Ni (111) in contact with YTaO4 (−111)
functional: ML-r2SCAN+rVV10 with HSE06 band edges
n-type SBH: 1.9 eV